Estimates for ideal, clean interfaces

HfW₂(110) (Fd3̄m) on an InSb(110) (F4̄3m) substrate was studied in surrogate r²SCAN+rVV10 (remark: this method failed a lab check: work of separation), where its separation work equals 2.8 J/m^2.
Within surrogate r²SCAN+rVV10, Al(111) (Fm3̄m) on a Cu₂SnTe₃(121) (Imm2) substrate is found to have a separation work of 0.9 J/m^2.
LaSeF(101̄0) (P6₃/mmc) on a RbF(100) (Fm3̄m) substrate was studied in surrogate r²SCAN+rVV10, where its separation work equals 0.4 J/m^2.
NdTe(100) (Fm3̄m) on a NaYS₂(101̄4) (R3̄m) substrate was studied in surrogate r²SCAN+rVV10 (remark: this method failed a lab check: work of separation), where its separation work equals 0.5 J/m^2.
CrB₄(100) (Pnnm) on a Zr₃Te(100) (I4̄) substrate was studied in surrogate r²SCAN+rVV10, where its separation work equals 4.5 J/m^2.
PtTe₂(0001) (P3̄m1) on a BaSnO₃(100) (Pm3̄m) substrate was studied in surrogate r²SCAN+rVV10 (remark: this method failed a lab check: work of separation), where its separation work equals 0.5 J/m^2.
Within surrogate r²SCAN+rVV10, Fm-3m LaMg3(111) on P42/mnm TiO2(101) (remark: this method failed a lab check: work of separation) is found to have a separation work of 2.2 J/m^2.
Within surrogate r²SCAN+rVV10, P4/mmm TiAl(001) on P63/mcm Y5Ge3(0001) is found to have a separation work of 3 J/m^2.
Within surrogate r²SCAN+rVV10, RbLuO₂(0001) (R3̄m) on an OsSb₂(110) (Pnnm) substrate is found to have a separation work of 0.5 J/m^2.
Within surrogate r²SCAN+rVV10, RuO₂(100) (P4₂/mnm) on a PbI₂(0001) (P6₃mc) substrate (remark: this method failed a lab check: work of separation) is found to have a separation work of 0.3 J/m^2.
Within surrogate r²SCAN+rVV10, Fm-3m RbBr(100) on I41/a SrMoO4(101) is found to have a separation work of 0.4 J/m^2.
Within surrogate r²SCAN+rVV10, the Cu(001)–VC(001) (rock salt type) interface (remark: this method has passed no lab check, and failed one on pairs that react) is found to have an ideal work of separation (W_sep) of 2.5 J/m^2.
Within surrogate r²SCAN+rVV10, Fm-3m LaSe(100) on R-3m As(0001) is found to have a separation work of 0.9 J/m^2.
Within surrogate r²SCAN+rVV10, P63mc Ru7B3(11-20) on F-43m ErAuSn(110) (remark: this method failed a lab check: work of separation) is found to have a separation work of 3.5 J/m^2.
Within surrogate r²SCAN+rVV10, ZrTe₃(001) (P2₁/m) on a Pb₂ZrTiO₆(100) (I4mm) [perovskite (110)] substrate (remark: this method failed a lab check: work of separation) is found to have a separation work of 0.4 J/m^2.
Within surrogate r²SCAN+rVV10, ScRh₃(110) (Pm3̄m) on a PdCoO₂(0001) (R3̄m) substrate is found to have a separation work of 4.3 J/m^2.
Ag(100) (Fm3̄m) on a Bi₁₂GeO₂₀(110) (I23) substrate was studied in surrogate r²SCAN+rVV10 (remark: this method failed a lab check: work of separation), where its separation work equals 0.7 J/m^2.
Within surrogate r²SCAN+rVV10, Pm-3m PbTiO3(100) on Pm-3m TlBr(100) is found to have a separation work of 0.5 J/m^2.
Within surrogate r²SCAN+rVV10, V₃B₂(110) (P4/mbm) on a HfO₂(100) (P4₂/nmc) substrate (remark: this method failed a lab check: work of separation) is found to have a separation work of 2.2 J/m^2.
I-42m V3S(110) on Pnnm CaBr2(010) was studied in surrogate r²SCAN+rVV10 (remark: this method failed a lab check: work of separation), where its separation work equals 0.8 J/m^2.
I4/mmm SnF4(001) on F-43m ZnSe(100) was studied in surrogate r²SCAN+rVV10, where its separation work equals 0.5 J/m^2.
Within surrogate r²SCAN+rVV10, the Pt₃Sn(111)–Ti-terminated Ti₂SnC(0001) (211 MAX type) interface (remark: this method has passed no lab check, and failed one on pairs that react) is found to have an ideal work of separation (W_sep) of 4.9 J/m^2.
the Sr(111)–Sn-terminated Zr₂SnC(0001) (211 MAX type) interface was studied in surrogate r²SCAN+rVV10 (remark: this method has passed no lab check, and failed one on pairs that react), where its ideal work of separation (W_sep) equals 2.1 J/m^2.
Within surrogate r²SCAN+rVV10, Sc(0001) on Sr-ended SrHfO3(010) (orthorhombic perovskite structure) (remark: this method failed a lab check: a work of adhesion's change between two substrates) is found to have an ideal work of separation (W_sep) of 1.4 J/m^2.
Na(100) (Im3̄m) on a Cu₂HgSiSe₄(010) (Pmn2₁) substrate was studied in surrogate r²SCAN+rVV10 (remark: this method failed a lab check: work of separation), where its separation work equals 0.8 J/m^2.
Within surrogate r²SCAN+rVV10, Os(0001) (P6₃/mmc) on an Ag₃PS₄(100) (Pmn2₁) substrate (remark: this method failed a lab check: work of separation) is found to have a separation work of 1.9 J/m^2.
Within surrogate r²SCAN+rVV10, Au(110) (Fm3̄m) on a CoGe₂(111) (Cmce) substrate is found to have a separation work of 2.3 J/m^2.
Within surrogate r²SCAN+rVV10, Fm-3m SrCl2(110) on Fd-3m Si(110) is found to have a separation work of 0.4 J/m^2.
Within surrogate r²SCAN+rVV10, YGe(010) (Cmcm) on a ZrN(100) (Fm3̄m) substrate is found to have a separation work of 1.7 J/m^2.
NbPd₃(112) (I4/mmm) on a ScSi(001) (Cmcm) substrate was studied in surrogate r²SCAN+rVV10, where its separation work equals 3.1 J/m^2.
YNi₂(111) (Fd3̄m) on a MoSe₂(0001) (P6₃/mmc) substrate was studied in surrogate r²SCAN+rVV10 (remark: this method failed a lab check: work of separation), where its separation work equals 1.6 J/m^2.
Ni₃C(011̄2) (R3̄c) on a MgTa₂O₆(101) (P4₂/mnm) substrate was studied in surrogate r²SCAN+rVV10 (remark: this method failed a lab check: work of separation), where its separation work equals 1.4 J/m^2.